Estimated by a model fitted to DFT

## Fm-3m SnF3 (100)/Cmcm SnSe (010) interface
estimated r2SCAN+rVV10 results
interfacial work of separation: 0.21 J/m²

## Pb(111) on NbC(110) (rock salt structure)
estimated r2SCAN+rVV10 results
remark: this method has passed no lab check, and failed one on pairs that react
interfacial work of separation: 1.96 J/m²

## I4/mmm TaNi2 (001)/I4/mcm Hf2Si (101) interface
estimated r2SCAN+rVV10 results
interfacial work of separation: 4.48 J/m²

## Cmcm CrB (010)/Pm-3m LaSn3 (100) interface
estimated r2SCAN+rVV10 results
interfacial work of separation: 3.22 J/m²